Rough figures, taken from calculations and perturbed at random

monoclinic HfO2, complex of C on the O site and Sr on the Hf site / approximate HSE06 / binding energy (positive if they attract) (Fermi level at the conduction band's bottom) -1.8 eV